Surrogate-model predictions (not calculations):

| Compound | Space group | Case | Theory | Remark | Result |
|---|---|---|---|---|---|
| CsCuSiTe3 | C2221 | cesium vacancy defect, in the growth regime where the defect forms most readily | ML-r²SCAN with HSE06 band edges | further charges may be stable | formation energy with Fermi level in mid gap 0.37 eV |
| TlF(100) covered by trigonal GeO2(10-10) | - | - | ML-r²SCAN+rVV10 with HSE06 band edges | - | valence offset (film less substrate) -2.65 eV |
| Y8BiAs6P | P21/m | (1 1 0) surface plane | ML-r²SCAN+rVV10 | - | work function 3.93 eV |
| YScCr2B8 | P2/m | - | ML-r2SCAN | - | shear modulus 215 GPa |
| 1L ZrNCl in contact with ZrSiSe | - | - | ML-r²SCAN+rVV10 with HSE06 band edges | this method failed a lab check | electron barrier 0.37 eV |
| film of RuCa on amorphous ZrO2 | - | - | ML-r2SCAN | a learned potential made the glass | unrelaxed work of separation 2.86 J/m² |
| SrO2(001) covered by SrMg2N2(10-11) | - | - | ML-r²SCAN+rVV10 with HSE06 band edges | - | valence offset (film less substrate) 2.40 eV |
| Si0.87Al0.07Sc0.06O1.18N0.5 glass | - | - | an ML model of a learned potential | - | density 2.61 g/cm³ |